Estimated by a model fitted to DFT

Formula  Theory  Remark  Interfacial work of separation [J/m^2]
NaNO3 (0001) [R-3c] deposited on MgBr2 (0001) [P-3m1]  ML-r2SCAN+rVV10  -  0.16
HgIn (10-14) [R-3m] deposited on Ar (100) [Fm-3m]  ML-r2SCAN+rVV10  this method failed a lab check: work of separation  0.15
Pm-3m PrCd(100) on I4/mmm TiGa3(101)  ML-r2SCAN+rVV10  -  2.73
Os (0001)/Ga-terminated 211 MAX-structured Ti2GaC (0001) interface  ML-r2SCAN+rVV10  this method has passed no lab check, and failed one on pairs that react  4.18
PtGe (011) [Pnma] deposited on Ge (111) [Fd-3m]  ML-r2SCAN+rVV10  this method failed a lab check: work of separation  1.86
RbAlF4 (001) [P4/mbm] deposited on ZnAl2S4 (100) [Fd-3m]  ML-r2SCAN+rVV10  -  0.18
P6/mmm YCu5(10-10) on Fm-3m Cs2TeBr6(100)  ML-r2SCAN+rVV10  this method failed a lab check: work of separation  0.42
SrSn (010) [Cmcm] deposited on AlN (10-10) [P6_3mc]  ML-r2SCAN+rVV10  this method failed a lab check: work of separation  1.55
Li (110)/tungsten carbide-structured MoC (10−11) interface  ML-r2SCAN+rVV10  this method has passed no lab check, and failed one on pairs that react  2.09
CuZn (110)/GeO2 (110) (rutile type) interface  ML-r2SCAN+rVV10  this method failed a lab check: a work of adhesion's change between two substrates  1.11
Pm-3m PrB6(111) on P42/mmc PtS(110)  ML-r2SCAN+rVV10  this method failed a lab check: work of separation  1.75
MgB7 (001) [Imma] deposited on CuInO2 (01-12) [R-3m]  ML-r2SCAN+rVV10  -  2.65